Machine-learning estimates, not calculations

{"formula": "4H-SiC", "case": "Lu replacing a C atom next to a C_i interstitial", "xc": "ML-estimated HSE06", "remark": "shallow levels aren't counted", "distance of the +2/+1 level below the conduction band [eV]": 1.82}
{"formula": "alpha-quartz SiO2", "sg": "P3221", "case": "Cr atom at an interstitial site next to interstitial O", "xc": "ML-estimated HSE06", "remark": "shallow levels aren't counted", "transition level below conduction band (0/-1) [eV]": 3.12}
{"formula": "beta-Ga2O3", "sg": "C2/m", "case": "arsenic atom occupying a gallium site paired with niobium on the gallium site", "xc": "ML-HSE06", "remark": "shallow levels aren't counted", "energy of the +2/+1 transition below the conduction band bottom [eV]": 1.32}